Machine-learning estimates, not calculations

Crystal, Method, Remark, Result
NbRh3 (100)/ZnAl2Se4 (100), estimated r²SCAN+rVV10, this method failed a lab check: work of separation, work of separation per unit area 2.2 J/m²
Zr5Si3 (10-10)/Ga2AsP (100) [zincblende (110)], estimated r²SCAN+rVV10, this method failed a lab check: work of separation, work of separation per unit area 2.6 J/m²
CoGe (001)/ZrTe (10-10), estimated r²SCAN+rVV10, -, work of separation per unit area 1.8 J/m²
Li2CeP2 (10-11)/SrCuAs (11-20), estimated r²SCAN+rVV10, -, work of separation per unit area 1.3 J/m²
Im-3m Nb(110) on Immm Rb2PtS2(001), estimated r²SCAN+rVV10, this method failed a lab check: work of separation, work of separation per unit area 0.4 J/m²
P-3m1 Ti2O(0001) on I41/amd YPO4(110), estimated r²SCAN+rVV10, this method failed a lab check: work of separation, work of separation per unit area 2 J/m²
In (101)/AlAs (100), estimated r²SCAN+rVV10, this method failed a lab check: work of separation, work of separation per unit area 1.1 J/m²
Pm (0001)/NbB (010), estimated r²SCAN+rVV10, -, work of separation per unit area 3.3 J/m²
TiSi (001)/BeSe (111)A, estimated r²SCAN+rVV10, this method failed a lab check: work of separation, work of separation per unit area 1.2 J/m²
Pb (100)/Rh (100), estimated r²SCAN+rVV10, -, work of separation per unit area 2.9 J/m²
TlBr (110)/AgScSe2 (0001), estimated r²SCAN+rVV10, -, work of separation per unit area 0.8 J/m²
ErMg (110)/K2PtS2 (011), estimated r²SCAN+rVV10, this method failed a lab check: work of separation, work of separation per unit area 0.8 J/m²
Ta2N (10-10)/Li (110), estimated r²SCAN+rVV10, -, work of separation per unit area 2.5 J/m²
Mg (0001)/LaInO3 (001) stack, estimated r²SCAN+rVV10, this method failed a lab check: a work of adhesion's change between two substrates, interface separation energy 2.2 J/m²
Ti2GaC (10-10)/BaPd (010), estimated r²SCAN+rVV10, -, work of separation per unit area 1.3 J/m²
Re (0001)/ReO3 (110) stack, estimated r²SCAN+rVV10, "this method has passed no lab check, and failed one on pairs that react", interface separation energy 1.6 J/m²